These calculated values have been blurred a little, so none is exact.

This section concerns interstitial cobalt (Co_i) diffusion in ZrO2 (zirconium oxide) (P21/c, monoclinic, q = +3, unpaired electrons: 2) (remark: If the spin changes on the way, to 4 unpaired electrons, the barrier in r2SCAN could be as low as 2.93 eV), whose energy barrier for migration within the (1 0 0) plane in approximate r2SCAN is 3.3 eV.
The barrier to long-range migration in three dimensions obtained with approximate r2SCAN for interstitial molybdenum (Mo_i) diffusion in GaAs (gallium monoarsenide) (F-43m, zinc-blende, q = 0) (remark: If the spin changes on the way, to 4 unpaired electrons, the barrier in r2SCAN could be as low as 1.26 eV; If the spin changes on the way, to 4 unpaired electrons, the barrier in HSE06 could be as low as 1.27 eV; If the spin changes on the way, to 2 unpaired electrons, the barrier in r2SCAN in the smaller cell could be as low as 1.69 eV) is 2.25 eV.
With exchange and correlation described by approximate HSE06, the barrier to long-range migration in three dimensions for interstitial phosphorus (P_i) diffusion in GaSb (gallium(III) antimonide) (F-43m, zinc-blende, q = -1) (remark: The final single points moved r2SCAN's barrier by +0.25 eV, so it depends on the k-points, or on which electronic state a run finds) is about 0.91 eV.
At the approximate r2SCAN level, the energy barrier for migration within the (0 0 1) plane for diffusion of the S_O-v_O complex in BeO (beryllium monoxide) (P63mc, wurtzite, q = 0) (remark: At the highest saddle the closed shell isn't the lowest electronic state) is about 5.13 eV.
Within the approximate r2SCAN approximation, the ΔEm ([0 0 1] direction) for interstitial chromium (Cr_i) diffusion in GeO2 (germanium oxide) (P3121, α-quartz, q = +2, unpaired electrons: 4) takes the value 0.33 eV.
Q: What is the approximate HSE06 barrier to long-range migration in three dimensions for diffusion of the In_C-v_C complex in C (carbon) (Fd-3m, diamond-cubic, q = -2, unpaired electrons: 1) (remark: r2SCAN's barrier changed by -0.86 eV from the smaller supercell to the larger, so it may not be converged in the cell's size)? A: 10.37 eV.
If approximate r2SCAN is used for interstitial sulfur (S_i) diffusion in SnO (tin(II) oxide) (P4/nmm, tetragonal, q = 0), the resulting energy barrier for migration within the (0 0 1) plane is 0.9 eV.
Entry for interstitial hafnium (Hf_i) diffusion in GaAs (gallium monoarsenide) (F-43m, zinc-blende, q = +2, unpaired electrons: 2) (remark: The search reached its limit of time before it had tried every likely hop, so a lower path is likelier than usual; If the spin changes on the way, to 0 unpaired electrons, the barrier in r2SCAN could be as low as 0.98 eV; If the spin changes on the way, to 0 unpaired electrons, the barrier in HSE06 could be as low as 1.01 eV): approximate HSE06 barrier to long-range migration in three dimensions = 1.7 eV.
Within approximate HSE06, the energy barrier for migration within the (0 0 1) plane for interstitial tungsten (W_i) diffusion in TiO2 (titanium(IV) oxide) (P42/mnm, rutile, q = +6) comes to 1.24 eV.
